This document contains no calculations or measurements, only machine-learned estimates of what each named method would give. Some random noise has been added.

Using estimated r2SCAN, we find that the film-substrate work of separation (including relaxation, with the impurity remaining on the surface where it is more stable) for W(110) in contact with fluorite-type CaF2(111) across an interface containing 1.2e15 S atoms per square centimetre (remark: not checked against measurements) is 0.04 J/m².
With the estimated r2SCAN functional, the impurity-modified work of separation for the Cu(111)/corundum-type Al2O3(11-20) junction incorporating a sheet density of 2.8e14 S atoms per cm² (remark: not checked against measurements) works out to 0.41 J/m².
Using estimated r2SCAN, we find that the relaxed adhesion energy (work per area to split the interface, minimized over which surface keeps the impurity) for rock salt-type KCl(001) covered first with 6.0e14 O atoms per square centimetre and then with Au(111) (remark: not checked against measurements) is 0.0 J/m2.
With exchange and correlation described by estimated HSE06, the binding energy for Re occupying one Ga site paired with S on the Sb sublattice at nearest-neighbour distance in zinc-blende GaSb (remark: all defects neutral) is about 0.7 eV.
Modelling Mo-ended rhombohedral MoB2-type MoB2(0001) coated with Au(111), with 9.1e14 Cl atoms per square centimetre at the boundary (remark: not checked against measurements) with estimated r2SCAN, one finds that the separation energy per unit area (after relaxation, impurity kept on the side that minimizes the energy) is about 0.1 J/m².
Estimated interfacial segregation energy for interstitial Ni at the interface between IrO2 and Si(110) (remark: an idealized interface) (estimated r2SCAN): -1.2 eV.
According to estimated r2SCAN, the dopant segregation energy (best interface site relative to the semiconductor interior, negative if the interface is preferred) for the amorphous HfO2/Ge(001) heterointerface hosting interstitial Zn (remark: an idealized interface; a learned potential made the glass) equals -2.63 eV.
Modelling a substitutional As atom at the Si(110) face beneath a layer of Cr3Si (A15) (remark: an idealized interface) with estimated r2SCAN, one finds that the dopant segregation energy is -0.4 eV.
Method: estimated r2SCAN+rVV10; property: relaxed work of separation; structure: a layer of Ru(0001) on a substrate of B-type pentoxide-type Ta2O5(100) with 12.5 Cl atoms per square nanometre sandwiched between them (remark: this method failed a lab check: a work of adhesion's change between two substrates); value: 0.6 J/m².
Estimated r2SCAN puts the energy of segregation (dopant at the optimal interface site minus dopant in the semiconductor) for interstitial H at the NbPtSi/Si(001) interface (remark: an idealized interface) at -0.78 eV.
